Q: What does ML-r²SCAN give for crystalline Nb3Ta on amorphous HfSiO4 (remark: a learned potential made the glass)?
A: The unrelaxed W_sep is 2.3 J/m^2.

Task: estimate the ML-r²SCAN result for crystalline HfSbN2 on amorphous Al2O3 (remark: a learned potential made the glass).
Answer: unrelaxed W_sep 1.1 J/m^2